Estimates, from a fitted model

Columns: ML-estimated volume per atom [Å³]; ML-estimated bulk modulus K [gigapascals]; ML-estimated Debye temperature [kelvins]
K2NiCl6, 24.6 16.0 193
MgSnF6, 13.50 17.0 363
FeMo2F15, 13.99 17.9 236
TbCsO3SBr2, 25.6 20.0 167
KZnGeAs2, 24.5 35.1 239
K9Rh3Si12O32F2, 14.65 60 455
La3AlCoS7, 22.4 61 279
tetragonal KGe3 (I-4m2, tetragonal), 26.2 31.6 248
Ga13Te, 19.92 56 246
orthorhombic KRb2VO4 (Cmc21, orthorhombic), 19.40 32.1 242
Ca2La2NiTe2O12, 12.88 131 444
Ir5Al, 14.05 319 383
Co2NbIn, 14.49 176 357
PtS3I, 25.2 21.1 165
triclinic InH2C3N (P-1, triclinic), 12.96 17.1 232
LiVS3, 18.38 32.4 293